{"formula": "amorphous Si20.6Y14.7Ta3.5O39.8N21.4", "xc": "ML-r2SCAN", "remark": "a learned potential made the glass", "formation energy per atom [eV per atom]": -2.56}